Rough figures, taken from calculations and perturbed at random

zinc-blende GaAs, Se_As-Si_As complex; approximate HSE06; neutral complex dissociation energy: 2.02 eV
HfZrO4 (Pc), N on O's site next to Y on Zr's site, an ordered alloy; approximate HSE06 (remark: the host may rearrange around N_O–Y_Zr(+6); N_O–Y_Zr(+6) may not be converged; the host may rearrange around N_O(+5); N_O(+5) may not be converged; the host may rearrange around Y_Zr(+1)); association energy for N_O(+5) + Y_Zr(+1) → N_O–Y_Zr(+6): 1.29 eV
hexagonal La2O3, Ge on La's site next to a vacancy of O; approximate HSE06; binding energy (positive if they attract) (Ge_La(-3) + v_O(0) → Ge_La–v_O(-3)): 1.75 eV
monoclinic ZrO2, Ca on Zr's site next to N on O's site; approximate HSE06; binding energy (positive if they attract) (Fermi level at the conduction band's bottom): -0.58 eV
zinc-blende SiGe, nearest-neighbor pair of a vacancy on the germanium site and tin in place of one germanium atom, an ordered alloy; approximate HSE06 (remark: Sn_Ge–v_Ge(0) can rearrange into a lower defect; Sn_Ge(0) can rearrange into a lower defect; v_Ge(0) can rearrange into a lower defect); binding energy with pair and constituents neutral: 0.22 eV
bixbyite Y2O3, Al at a site normally held by Y as a nearest neighbour of the Si-on-Y substitution; approximate HSE06; energy released by the reaction Al_Y(0) + Si_Y(-1) → Al_Y–Si_Y(-1): 0.6 eV
wurtzite GaN, C substituting for N next to a H_i interstitial; approximate HSE06; binding energy with pair and constituents neutral: 3.61 eV
wurtzite AlN, nearest-neighbor pair of substitutional yttrium on the aluminum sublattice and sulfur substituting for nitrogen; approximate HSE06; binding energy for S_N(+1) + Y_Al(0) → S_N–Y_Al(+1): -0.5 eV